Rough figures, taken from calculations and perturbed at random.

Approximate LDA (VASP, on a learned potential's structure, mesh ang: 32) puts the segregation energy per defect for the S-segregated Σ13(134) copper grain boundary (interstitial position 1) at about -0.5 eV.
Next is a Σ5(310) grain boundary in copper with silicon replacing the host atom at the small-volume site, where approximate r²SCAN puts the segregation energy per defect at about -0.2 eV.
Entry for a Σ3(112) Cu bicrystal with C inserted at grain-boundary interstitial site 1 (4× supercell): approximate r²SCAN segregation energy per defect = about -0.65 eV.
What does approximate r²SCAN (Ansatz, on a learned potential's structure, mesh ang: 32) give for the segregation energy per defect of a Σ7(123) copper grain boundary with one carbon atom in interstice 1 and another replacing the host atom at the small-volume site? about -0.9 eV.
The predicted segregation energy per defect for the Ru (20$\bar{2}$3) grain boundary with O at interstitial site 3, using approximate r²SCAN, is about -0.9 eV.
Note on a Σ9(221) grain boundary in Rh with H in hole 1 and S in hole 3 and H for its roomy atom and P for its tight atom: segregation energy per defect with approximate r²SCAN (VASP, on a learned potential's structure, cutoff ev: 450, mesh ang: 32, semicore: True) is about -0.2 eV.
